Output of a DFT surrogate for known or invented materials (not simulated directly):

With ML-r2SCAN with HSE06 band edges, we obtain for a N vacancy defect in InGeP9N12 (P1, triclinic) (remark: further charges may be stable) a charge-state transition level (1+/0) referenced to the VBM of 1.6 eV.

Calculations on Al substituting for Mg in MgZn2Se3 (Cc, monoclinic) with ML-r2SCAN with HSE06 band edges (remark: further charges may be stable) yield a charge-state transition level (1+/0) referenced to the VBM of 2.8 eV.

With ML-HSE06 hybrid DFT, we obtain for a H interstitial defect in Li5Ca3GeN5 (P1, triclinic) (remark: further charges may be stable) a charge-state transition level (1+/0) referenced to the VBM of 2.4 eV.

Calculations on S vacancy in Cu2ZnGeS4 (P-42m) with ML-DD-RSH-CAM (remark: further charges may be stable) yield a charge-state transition level (1+/0) referenced to the VBM of 0.5 eV.

Calculations on the W self-interstitial in Cu2WS7 (Cm, monoclinic) with ML-r2SCAN with HSE06 band edges (remark: further charges may be stable) yield a charge-state transition level (1+/0) referenced to the VBM of 1.0 eV.

Calculations on Sb substituting for Sn in MgSn2O5 (Cmcm, orthorhombic) with ML-DD-RSH-CAM (remark: further charges may be stable) yield a charge-state transition level (1+/0) referenced to the VBM of 5.2 eV.

With ML-r2SCAN+rVV10 with HSE06 band edges, we obtain for the Te self-interstitial in ordered Mg0.25Cd0.75Te (I-42m, tetragonal) (remark: further charges may be stable) a charge-state transition level (1+/0) referenced to the VBM of 0.4 eV.

With ML-HSE06 hybrid DFT, we obtain for Dy substituting for Ba in BaCu2GeSe4 (P3121, trigonal) (remark: further charges may be stable; 4f levels left out) a charge-state transition level (1+/0) referenced to the VBM of 1.5 eV.

With ML-r2SCAN with HSE06 band edges, we obtain for Ni substituting for Na in Na2W2O7 (P-1, triclinic) (remark: further charges may be stable) a charge-state transition level (1+/0) referenced to the VBM of 3.6 eV.

With ML-HSE06 hybrid DFT, we obtain for C substituting for N in Ge3N4 (Fd-3m, cubic) (remark: further charges may be stable) a charge-state transition level (1+/0) referenced to the VBM of 0.8 eV.

Calculations on La substituting for Ba in ordered Ba1.5Ca0.5Si (Ibam, orthorhombic) with ML-r2SCAN with HSE06 band edges (remark: further charges may be stable) yield a charge-state transition level (1+/0) referenced to the VBM of 0.3 eV.

Calculations on Si on Al's site in InAl7N8 (Cm) with ML-DD-RSH-CAM (remark: further charges may be stable) yield a charge-state transition level (1+/0) referenced to the VBM of 5.2 eV.